MoP(0001) on a BeO(10-10) substrate
functional: ML-r²SCAN+rVV10 with HSE06 band edges
remark: this method failed a lab check
electron barrier: 4.82 eV

LaMn (No. 221), vacancy-mediated La self-diffusion, path: the easiest
functional: ML-r²SCAN on a learned potential's paths
migration barrier: 0.47 eV

junction between β-In0.25Ga1.75O3 and β-AlIn0.25Ga0.75O3 on a (−201) β-Al0.25In0.5Ga1.25O3 substrate
functional: an ML model of a dielectric-dependent hybrid + SOC
remark: this method failed a lab check
hole barrier from the first layer into the second: 0.16 eV

TiO2(001) (brookite type)/Pt(111) interface
functional: ML-r²SCAN+rVV10
remark: this method failed a lab check
work of separation: 1.15 J/m²

melt-quenched amorphous ITZO (In:Zn:Sn = 49:33:18)
functional: ML-r²SCAN+rVV10
remark: a learned potential made the glass
density: 6.52 g/cm³

Ba4W6Se16O47 (P212121)
functional: ML-r²SCAN+U
shear modulus: 22.2 GPa

AlGaSb2(001)–Zr2Ni interface
functional: ML-r²SCAN with HSE06 band edges
remark: this method failed a lab check
electron barrier: 0.44 eV

tungsten trioxide (No. 4), O vacancy (VO)
functional: ML-HSE06
remark: further charges may be stable
transition level above valence band (+1/0): 3.16 eV

GaAs(001)–Hf3Rh5 interface
functional: ML-r²SCAN with HSE06 band edges
remark: this method failed a lab check
electron barrier: 0.57 eV

Sr3P2O2S6 (No. 164)
functional: ML-r²SCAN+rVV10
mean electron effective mass: 0.50 electron masses

Y3Ir2In(1 0 0) (No. 123)
functional: ML-r2SCAN
work function: 3.50 eV

Ba3Sn3S4I2O24 (P-3m1), at 300 K
functional: ML-r2SCAN
isotopically pure lattice thermal conductivity: 1.06 W/(m K)

a-Cu-Ni-Al (37 at.% Ni and 19 at.% Al, balance Cu)
functional: ML-r2SCAN
remark: a learned potential made the glass
density: 7.79 g/cm³

ZnO(0001)–HfZn2 interface
functional: ML-r²SCAN with HSE06 band edges
remark: this method failed a lab check
electron barrier: -0.94 eV

Ge/GaAs0.4375Sb0.5625 on GaAs(001)
functional: ML-HSE06 + SOC
remark: this method failed a lab check
electron barrier from the first layer into the second: 0.16 eV

Ga4BiSb3 (R3m)
functional: ML-r2SCAN
bulk modulus: 50.1 GPa

ZnLaAgTe2S (No. 63), at 300 K
functional: ML-r²SCAN+rVV10
isotopically pure lattice thermal conductivity: 1.35 W/(m K)

Rb2P2S6 (No. 71), neutral P vacancy (VP), P-rich
functional: ML-r2SCAN
formation energy: 2.33 eV

Y5MgAl3(10-10) (No. 193)
functional: ML-r2SCAN
surface energy: 1.18 J/m²

melt-quenched amorphous HfZrON (24.1 at.% Hf, 11.4 at.% Zr, 51.6 at.% O and 12.9 at.% N)
functional: ML-r²SCAN+rVV10
remark: a learned potential made the glass
formation energy: -3.27 eV/atom

platinum, Sn in dilute solid solution
functional: ML-r2SCAN
heat of solution from its element: -1.45 eV

RbH(100) on a Si2N2O(100) substrate
functional: ML-r²SCAN+rVV10 with HSE06 band edges
valence offset (film less substrate): 3.95 eV

PuFeIn2 (No. 63)
functional: ML-r²SCAN, quasi-harmonic to first order
mean linear thermal expansion at 300 K by r2SCAN: 16.5 10⁻⁶/K

YCuIn (No. 189)
functional: ML-r2SCAN
mean linear thermal expansion at 300 K: 14.1 ppm/K

RaSr6Mg9MnS18 (No. 62), Sr vacancy (VSr), in the growth that favours it most
functional: ML-r²SCAN+rVV10 with HSE06 band edges
remark: further charges may be stable
formation energy with Fermi level in mid gap: 1.69 eV

CaV3Co2HgO13 (No. 160)
functional: ML-r²SCAN+U
formation energy: -1.87 eV per atom

NbVMnNi9(11-20) (No. 160)
functional: ML-r2SCAN
work function: 4.46 eV

MgThSe3 (Cmcm)
functional: ML-r²SCAN+rVV10
remark: without LO-TO splitting
highest zone-center phonon frequency: 281 cm⁻¹

BaCa2Cl6 (No. 162)
functional: ML-r²SCAN+rVV10
hole mass: 3.3 m_e

Ni host with N solute at T = 800 K
functional: ML-r2SCAN
free energy of segregation to grain boundaries: -0.81 eV

corundum-type indium sulfide, vacancy-mediated S self-diffusion, ion charge: -2, path: the easiest
functional: ML-HSE06 on a learned potential's paths
migration barrier: 1.00 eV

lithiophosphate-type Li3PO4(010)/Au(111) interface
functional: ML-r²SCAN+rVV10 with HSE06 band edges
electron barrier: 5.16 eV